Estimates for ideal, clean interfaces

hexagonal Ru(0001)/trigonal GaPO4(0001) by estimated r²SCAN+rVV10 (remark: this method failed a lab check: work of separation) -> work of separation per unit area 2.22 J/m^2
Im-3m Na(100) on Fm-3m MgO(100) by estimated r²SCAN+rVV10 (remark: this method failed a lab check: work of separation) -> work of separation per unit area 0.23 J/m^2
orthorhombic SrCaGe(001)/orthorhombic TlF(100) by estimated r²SCAN+rVV10 -> work of separation per unit area 0.5 J/m^2
orthorhombic V6Si5(010)/cubic ScNi2(100) by estimated r²SCAN+rVV10 -> work of separation per unit area 3.99 J/m^2
hexagonal WSe2(0001)/trigonal CaMg2As2(0001) by estimated r²SCAN+rVV10 -> work of separation per unit area 0.39 J/m^2
Cu(111)/CaSnO3(001) interface by estimated r²SCAN+rVV10 (remark: this method failed a lab check: a work of adhesion's change between two substrates) -> interface separation energy 1.45 J/m^2
trigonal Co2AlSi2(0001)/tetragonal PbTiO3(100) by estimated r²SCAN+rVV10 (remark: this method failed a lab check: work of separation) -> work of separation per unit area 1.19 J/m^2
cubic VN(100)/orthorhombic CaAg(001) by estimated r²SCAN+rVV10 -> work of separation per unit area 1.37 J/m^2
monoclinic HfTe3(001)/cubic ScSe(100) by estimated r²SCAN+rVV10 -> work of separation per unit area 1.08 J/m^2
tetragonal ZrSiS(001)/tetragonal NbAs(001) by estimated r²SCAN+rVV10 -> work of separation per unit area 3.46 J/m^2
cubic TiN(100)/tetragonal MnPd(001) by estimated r²SCAN+rVV10 -> work of separation per unit area 2.35 J/m^2
P6/mmm MgB2(10-11) on I4/mmm Ba3In2O6(001) by estimated r²SCAN+rVV10 (remark: this method failed a lab check: work of separation) -> work of separation per unit area 1.21 J/m^2
tetragonal TiAl(001)/cubic MnS(100) by estimated r²SCAN+rVV10 (remark: this method failed a lab check: work of separation) -> work of separation per unit area 2.66 J/m^2
cubic Rh(110)/cubic GaAs(111)B by estimated r²SCAN+rVV10 (remark: this method failed a lab check: work of separation) -> work of separation per unit area 3.42 J/m^2
P63/mmc Pt2Si3(10-10) on Fm-3m BaO(100) by estimated r²SCAN+rVV10 (remark: this method failed a lab check: work of separation) -> work of separation per unit area 1.47 J/m^2
tetragonal Ta3B2(100)/orthorhombic Na2PtO2(010) by estimated r²SCAN+rVV10 (remark: this method failed a lab check: work of separation) -> work of separation per unit area 2 J/m^2
cubic NbC(100)/tetragonal OsAl2(001) by estimated r²SCAN+rVV10 (remark: this method failed a lab check: work of separation) -> work of separation per unit area 3.78 J/m^2
cubic FeCo(110)/W(100) (Im-3m) by estimated r²SCAN+rVV10 -> work of separation per unit area 5.13 J/m^2
tetragonal Ir3Si(001)/tetragonal CuMnAs(001) by estimated r²SCAN+rVV10 -> work of separation per unit area 4.84 J/m^2
cubic Cs(111)/orthorhombic TaNi3(100) by estimated r²SCAN+rVV10 -> work of separation per unit area 0.99 J/m^2
Pm-3m TiRu(110) on Fm-3m CoSi2(110) by estimated r²SCAN+rVV10 -> work of separation per unit area 4.57 J/m^2
Sr(111) on SiO2(101) (α-cristobalite structure) by estimated r²SCAN+rVV10 (remark: this method failed a lab check: a work of adhesion's change between two substrates) -> interface separation energy 0.33 J/m^2
trigonal Ta2C(10-10)/tetragonal Nb5Ge3(110) by estimated r²SCAN+rVV10 -> work of separation per unit area 6.37 J/m^2
hexagonal Hf(10-11)/cubic PbS(111) by estimated r²SCAN+rVV10 (remark: this method failed a lab check: work of separation) -> work of separation per unit area 2.17 J/m^2